Compound & Symmetry & Case & Method & Remark & Valence band maximum below the vacuum level [eV] \\
\hline
Sr$_6$Lu$_2$Al$_4$O$_{15}$ & C2, no. 5 & (100) facet & ML-r2SCAN & - & 4.74 \\
ordered Hf$_{0.5}$Ti$_{0.5}$Ge$_2$O$_6$ & C2, no. 5 & (11$\bar{1}$) facet & ML-r2SCAN & - & 7.83 \\
Dy$_3$YS$_6$ & P2$_1$/m, no. 11 & (30$\bar{1}$) facet & ML-r2SCAN+rVV10 & 4f levels left out & 6.24 \\
LuBiO$_3$ & R3c, no. 161 & (11$\bar{2}$0) facet & ML-r2SCAN & - & 5.53 \\
YAlSe$_3$ & Pm, no. 6 & (001) facet & ML-r2SCAN+rVV10 & - & 6.31 \\
Zn$_4$AsTe$_2$Br & Pmn2$_1$, no. 31 & (010) facet & ML-r2SCAN & - & 5.52 \\
Cs$_8$CdIn$_{10}$ & P4/nnc, no. 126 & (100) facet & ML-r2SCAN & - & 2.19 \\
LaYO3 & Ibca & (111) surface & ML-r2SCAN & - & 5.09 \\
HgAs$_2$S$_4$ & C2, no. 5 & (20$\bar{1}$) facet & ML-r2SCAN & - & 5.85 \\
HfTiPbO$_5$ & P1, no. 1 & (011) facet & ML-r2SCAN & - & 6.04 \\
Zn$_3$In$_2$Te$_6$ & Cm, no. 8 & (31$\bar{2}$) facet & ML-r2SCAN+rVV10 & - & 5.36 \\
NaZn$_4$As$_2$P & R$\bar{3}$m, no. 166 & (10$\bar{1}$4) facet & ML-r2SCAN+rVV10 & - & 4.08 \\
NiHf(BO$_3$)$_2$ & R$\bar{3}$, no. 148 & (01$\bar{1}$2) facet & ML-r2SCAN+U & - & 7.88 \\
Mg3AlN3 & P63/m & (0001) surface & ML-r2SCAN+rVV10 & - & 4.68 \\
CaPoO$_3$ & R3c, no. 161 & (10$\bar{1}$4) facet & ML-r2SCAN & - & 5.05 \\
Ca$_2$SiO$_4$ & C2/m, no. 12 & (201) facet & ML-PBEsol & - & 4.91 \\
Mg2ZnF6 & Pnnm & (100) surface & ML-r2SCAN+rVV10 & - & 8.90 \\
K$_2$Nd(NO$_3$)$_5$·2H$_2$O & Fdd2, no. 43 & (010) facet & ML-r2SCAN & 4f levels left out & 7.11 \\
ScF$_3$ & P2$_1$/m, no. 11 & (001) facet & ML-r2SCAN+U & - & 10.27 \\
AgZnVO$_4$ & Pna2$_1$, no. 33 & (100) facet & ML-r2SCAN & - & 6.48 \\
Al$_2$Si$_2$Sb$_6$Te$_{12}$Se$_3$ & P321, no. 150 & (0001) facet & ML-r2SCAN+rVV10 & - & 5.15 \\
Na$_3$Ba$_3$Sb$_2$As & P$\bar{6}$2m, no. 189 & (20$\bar{2}$1) facet & ML-r2SCAN+rVV10 & - & 2.94 \\
ZnGa2PbN4(102) & I-42m & - & ML-r2SCAN & - & 5.44 \\
SiC6In2O18Cl4 & C2 & (110) surface & ML-r2SCAN+rVV10 & - & 7.99 \\